Surrogate-model predictions

## cubic V3Sn(100) on top of cubic LuMg(100)
estimated r2SCAN+rVV10 results
interface separation energy: 3.06 J m⁻²

## face-centered cubic Ac(110) on top of cubic spinel ZnAl2S4(110)
estimated r2SCAN+rVV10 results
remark: this method failed a lab check: work of separation
interface separation energy: 1.76 J m⁻²

## MgCu2-type YNi2(100) on top of rhombohedral BaSnF6(01-12)
estimated r2SCAN+rVV10 results
remark: this method failed a lab check: work of separation
interface separation energy: 3.08 J m⁻²

## full-Heusler Co2FeAl(100) on top of CrB-type NiB(010)
estimated r2SCAN+rVV10 results
interface separation energy: 5.21 J m⁻²

## orthorhombic MgB4(101) on top of cubic ZnSe(110)
estimated r2SCAN+rVV10 results
interface separation energy: 1.18 J m⁻²

## D8m W5Si3(101) on top of rhombohedral NaTlO2(10-14)
estimated r2SCAN+rVV10 results
remark: this method failed a lab check: work of separation
interface separation energy: 2.24 J m⁻²

## Fm-3m HfN(100) on Fm-3m SrF2(110)
estimated r2SCAN+rVV10 results
remark: this method failed a lab check: work of separation
interface separation energy: 0.91 J m⁻²

## cubic Pd3Sn(100) on top of hexagonal KSnAs(10-10)
estimated r2SCAN+rVV10 results
remark: this method failed a lab check: work of separation
interface separation energy: 1.92 J m⁻²

## trigonal SrZn2P2(10-11) on top of orthorhombic In4Se3(100)
estimated r2SCAN+rVV10 results
interface separation energy: 0.77 J m⁻²

## hexagonal YSi2(10-11) on top of CsCl-type HoRh(110)
estimated r2SCAN+rVV10 results
interface separation energy: 2.55 J m⁻²

## L12-ordered CuAu3(110) on top of 3C-Ag(100)
estimated r2SCAN+rVV10 results
interface separation energy: 2.48 J m⁻²

## hexagonal AuSn(0001) on top of hexagonal YB2(10-10)
estimated r2SCAN+rVV10 results
interface separation energy: 2.98 J m⁻²

## orthorhombic KO(010) on top of marcasite-type OsSb2(101)
estimated r2SCAN+rVV10 results
interface separation energy: 0.85 J m⁻²

## monoclinic Pt6Si5(001) on top of monoclinic Co2Al9(101)
estimated r2SCAN+rVV10 results
interface separation energy: 3.38 J m⁻²

## tetragonal FePt(001) on top of monoclinic Cu6Sn5(001)
estimated r2SCAN+rVV10 results
interface separation energy: 3.4 J m⁻²

## cubic LaCd(100) on top of cubic NbC(100)
estimated r2SCAN+rVV10 results
interface separation energy: 2.11 J m⁻²